A fitted model's guesses

Within ML-r²SCAN+rVV10 with HSE06 band edges, S on Sb's site in NaGaSb2 (space group P21/c) (remark: further charges may be stable) is found to have an E(0/1−) - E_VBM of 0.58 eV. Within ML-DFT-HSE06, K on Ba's site in Ba2CaAl2P4 (space group C2/m) (remark: further charges may be stable) is found to have an E(0/1−) - E_VBM of 0.04 eV. Within ML-DD-RSH-CAM, the point defect Se(As) in AlAs (space group F-43m) (remark: further charges may be stable) is found to have an E(0/1−) - E_VBM of 2.46 eV. Within ML-DD-RSH-CAM, O vacancy in MgCd(CO3)F2 (space group P63/m) (remark: further charges may be stable) is found to have an E(0/1−) - E_VBM of 8.05 eV. The point defect Pr(O) in Zr7SnH2O17 (space group P6_122) was studied in ML-r²SCAN with HSE06 band edges (remark: further charges may be stable; 4f levels left out), where its E(0/1−) - E_VBM equals 3.86 eV. Within ML-DD-RSH-CAM, Ag on Mg's site in Ag2MgSiSe4 (space group I-4) (remark: further charges may be stable) is found to have an E(0/1−) - E_VBM of 0.79 eV. The point defect K(Ta) in K2Ta4O11 (space group R-3c) was studied in ML-DFT-HSE06 (remark: further charges may be stable), where its E(0/1−) - E_VBM equals 1.57 eV. Within ML-r²SCAN with HSE06 band edges, the point defect Mo(As) in Sr2Zn2As3 (space group C2/m) (remark: further charges may be stable) is found to have an E(0/1−) - E_VBM of 0.38 eV. The point defect Au(Sc) in Sc2Se3 (space group C2/m) was studied in ML-r²SCAN with HSE06 band edges (remark: further charges may be stable), where its E(0/1−) - E_VBM equals 0.52 eV. Within ML-DFT-HSE06, the point defect N(O) in CoAlO3 (space group P2_1/m) (remark: further charges may be stable) is found to have an E(0/1−) - E_VBM of 2.40 eV. The point defect B(Ge) in Cu2ZnGeTe3S (space group Cm) was studied in ML-r²SCAN+rVV10 with HSE06 band edges (remark: further charges may be stable), where its E(0/1−) - E_VBM equals 0.03 eV. The point defect Va(Fe) in LaMnFeS4 (space group Imma) was studied in ML-DFT-HSE06 (remark: further charges may be stable), where its E(0/1−) - E_VBM equals 0.62 eV.